Surrogate-model predictions (not first-principles results).

Task: estimate the ML-r2SCAN result for Li8N2Po (I41md, tetragonal).
Answer: total (electronic + ionic) dielectric constant 15.7

Task: estimate the ML-PBEsol result for TaNbMo6 (P4/mmm).
Answer: modulus of rigidity (G) 113 GPa

Q: What does ML-r2SCAN give for LaMg2Fe (Fm-3m) (remark: without LO-TO splitting)?
A: The highest optical phonon frequency at Γ is 242 cm⁻¹.

Task: estimate the ML-r2SCAN with hybrid band edges result for amorphous Si0.6Al0.4O1.31N0.33 on monolayer MoS2 (remark: a learned potential made the glass; this method failed a lab check).
Answer: conduction band offset (CBO, Si0.6Al0.4O1.31N0.33 minus MoS2) 2.49 eV